Formula & Symmetry & Theory & Remark & Result \\
\hline
Fm-3m Al(100) on Fm-3m NaH(100), fit 2 & - & ML-r²SCAN+rVV10 with HSE06 band edges & this method failed a lab check & Schottky barrier Φ$_{p}$ 2.36 eV \\
Li$_{4}$As$_{3}$PO$_{8}$ & P2/c & ML-r²SCAN shifted to the HSE06 gap & - & static refractive index n(0) 1.77 \\